Estimated by a model fitted to DFT

{"formula": "P21/c Ag2SiS3(001) on Fm-3m PbS(100)", "xc": "estimated r2SCAN+rVV10", "work of separation [J m⁻²]": 0.43}